Estimated by a model fitted to DFT

A nearest-neighbor pair of Ta in place of one Mo atom and Ga at a Mo site in bulk 2H-MoS2 was studied in ML-predicted HSE06 (remark: shallow levels aren't counted), where its transition level above valence band (-2/-3) equals 0.97 eV.
Within ML-HSE06, O-site Br paired with an interstitial vanadium atom in alpha-quartz SiO2 (P3_221) (remark: shallow levels aren't counted) is found to have a transition level below conduction band (-1/-2) of 0.18 eV.
Within ML-HSE06, Cl on N's site next to Sn on Ga's site in wurtzite GaN is found to have a binding energy in the neutral charge state of 0.42 eV.
The nearest-neighbour pair of one Ge atom in place of a host Si atom and a single Ag atom replacing Si in 4H-SiC was studied in ML-estimated HSE06 (remark: shallow levels aren't counted), where its transition level above valence band (-1/-2) equals 1.68 eV.
Within estimated HSE06, the P_Ge-Zn_Ge pair in quartz-type GeO2 is found to have a pair binding energy (P_Ge(+1) + Zn_Ge(0) → P_Ge–Zn_Ge(+1)) of 0.71 eV.
Ge on the Ga sublattice paired with Zn on the Ga sublattice at nearest-neighbour distance in β-Ga2O3 was studied in estimated HSE06 (remark: shallow levels aren't counted), where its thermodynamic +2/+1 level above the valence band equals 0.33 eV.
Cd(i)^0 in GaP (F-43m) (zinc-blende) was studied in surrogate HSE06, where its kinetic barrier to long-range diffusion equals 0.85 eV.
A complex of a N atom occupying an O site and Si in place of one O atom in monoclinic ZrO2 was studied in ML-predicted HSE06, where its defect-pair binding energy for N_O(-1) + Si_O(+4) → N_O–Si_O(+3) equals 2.61 eV.
An O_i interstitial beside nickel in place of one aluminum atom in theta-Al2O3 (C2/m) was studied in ML-HSE06 (remark: shallow levels aren't counted), where its transition level above valence band (-1/-3) equals 4.01 eV.
Within estimated HSE06, F on O's site next to interstitial Zn in wurtzite ZnO (P63mc) (remark: shallow levels aren't counted) is found to have a thermodynamic +3/+1 level above the valence band of 2.13 eV.
Within ML-HSE06, interstitial K beside a Pt atom occupying a Ge site in diamond-cubic Ge (Fd-3m) is found to have a complex binding energy with E_F at mid-gap of 0.46 eV.
Within estimated HSE06, an O_i interstitial beside beryllium at a scandium site in cubic Sc2O3 is found to have a reaction energy gain for Be_Sc(-1) + O_i(-2) → Be_Sc–O_i(-3) of -0.07 eV.
Mg on La's site next to Nb on La's site in hexagonal La2O3 was studied in estimated HSE06 (remark: shallow levels aren't counted), where its location of ε(-1/-2) above the valence band edge equals 5.05 eV.
The Sc_C-Se_C pair in diamond was studied in ML-predicted HSE06, where its binding energy (positive if they attract) (Sc_C(-1) + Se_C(+1) → Sc_C–Se_C(0)) equals 1.9 eV.
The -1 state of In-site Nb with an adjacent In vacancy in In2O3 (Ia-3) (bixbyite) was studied in ML-r2SCAN, where its migration enthalpy equals 3.1 eV.
Within surrogate r2SCAN, C migration by the vacancy mechanism in ZnTe (F-43m) (zinc-blende, on Te's site, paired with a vacancy of Te, charge +2) is found to have a migration barrier of 1.62 eV.
The first-neighbour pair formed by the K_i defect and Nb at a site normally held by Sn in rutile SnO2 was studied in ML-HSE06, where its binding energy with pair and constituents neutral equals -0.23 eV.
Within estimated HSE06, a complex of Mn replacing Cu and a vanadium interstitial in cuprite (Cu₂O) is found to have a binding energy (positive if they attract) (Mn_Cu(+1) + vanadium_i(+2) → Mn_Cu–vanadium_i(+3)) of -0.65 eV.
The V_Ge-N_i complex in SiGe, ordered as zinc blende (the real alloy is random) was studied in ML-predicted HSE06 (remark: shallow levels aren't counted), where its 0/-1 thermodynamic level (from VBM) equals 0.45 eV.
Au migration by the interstitial mechanism in AlAs (F-43m) (zinc-blende, charge -1) was studied in estimated r2SCAN, where its diffusion barrier equals 0.76 eV.
Within ML-predicted HSE06, F on O's site next to interstitial N in α-SnO (P4/nmm) (remark: shallow levels aren't counted) is found to have a +2/0 level, VBM-referenced of 0.02 eV.
Within surrogate HSE06, the nearest-neighbour pair of Sn occupying one Si site and K at a site normally held by Si in c-Si is found to have a binding energy of the pair in charge state +2 of 0.45 eV.
Within ML-HSE06, the I_O-Ta_Hf complex in HfO2 (Pca21) is found to have a charge-conserving binding energy for I_O(+1) + Ta_Hf(-1) → I_O–Ta_Hf(0) of 1.04 eV.
The nearest-neighbour configuration of interstitial Be and one Ta atom in place of a host Zr atom in Hf0.5Zr0.5O2 in hafnia's polar orthorhombic form, with Hf and Zr in alternate (001) planes was studied in estimated HSE06, where its fixed-charge binding energy (q = +1) equals 0.31 eV.